Surrogate-model predictions

With ML-estimated HSE06, we obtain for migration of the Fe interstitial in ZnGaInO₄ (P2/m) (ordered crystalline, q = 0) a migration barrier of 0.55 eV.
Calculations on W on Ga's site next to Zr on Ga's site in β-Ga2O3 (C2/m) with estimated HSE06 yield a pairing energy for EF = Ev + Eg/2 (positive means attraction) of -0.61 eV.
With ML-predicted HSE06, we obtain for a complex of an Y dopant on a Ga site and a Hf dopant on a Ga site (YGa–HfGa) in wurtzite GaN a pairing energy for n-type limit, EF = Ec (positive means attraction) of 0.07 eV.
With surrogate HSE06, we obtain for a complex of a W dopant on an Al site and a La dopant on an Al site (WAl–LaAl) in alpha-Al₂O₃ (R-3c) a pairing energy for La_Al× + W_Al× -> (La_Al-W_Al)× (positive means attraction) of 0.29 eV.
Calculations on Se on O's site next to Y on Ce's site in ceria (CeO2) (Fm-3m) with ML-HSE06 yield a pairing energy for Se_O•• + Y_Ce′ -> (Se_O-Y_Ce)• (positive means attraction) of 0.84 eV.
With ML-HSE06, we obtain for a complex of Cu in an interstitial position and Cu in an interstitial position (Cuᵢ–Cuᵢ) in diamond cubic Si (remark: shallow levels aren't counted) a (+2/+1) level relative to the valence band maximum of 0.55 eV.
With ML-estimated HSE06, we obtain for a complex of Co in an interstitial position and a Lu dopant on a Sc site (Coᵢ–Lu_Sc) in cubic Sc₂O₃ (remark: shallow levels aren't counted) a (+1/0) level relative to the valence band maximum of 4.71 eV.
With surrogate HSE06, we obtain for a complex of N in an interstitial position and a P dopant on a Hf site (Nᵢ–P_Hf) in m-HfO₂ (remark: shallow levels aren't counted) a (+2/0) level's depth below the conduction band minimum of 3.39 eV.
Calculations on a complex of Fe in an interstitial position and a vacant O site (Feᵢ–Va_O) in rutile TiO₂ with estimated HSE06 yield a pairing energy for Va_O× + Feᵢ× -> (Va_O-Feᵢ)× (positive means attraction) of 0.47 eV.
With surrogate HSE06, we obtain for the Se–vacancy pair moving on the O sublattice in ZnO (P6₃mc) (wurtzite, q = +2) a migration barrier of 1.84 eV.
With ML-estimated r2SCAN, we obtain for Cr migration by the interstitial mechanism in SnO2 (P42/mnm) (rutile, charge +2) a migration barrier of 0.83 eV.
With estimated HSE06, we obtain for a complex of Mn in an interstitial position and an Al dopant on a Mo site (Mnᵢ–Al_Mo) in 2H-MoS₂ (P6₃/mmc) a pairing energy for Al_Mo′′ + Mnᵢ• -> (Al_Mo-Mnᵢ)′ (positive means attraction) of 2.56 eV.